Estimates, from a fitted model

Columns: ML-estimated Debye temperature θ_D [kelvin]; ML-estimated formation enthalpy [eV/atom]
ZrAs1.4Te0.375Se0.125 341, -1.01
Cr3Ru 492, 0.05
Si<sub>2</sub>Ru 600, -0.50
Ir<sub>0.91</sub>Se<sub>1.4</sub>O<sub>0.6</sub> 259, -0.49
TaPbS<sub>3</sub> (#14) 200, -0.91
Ba<sub>0.9</sub>Sr<sub>0.1</sub>Pb<sub>3</sub> 130, -0.47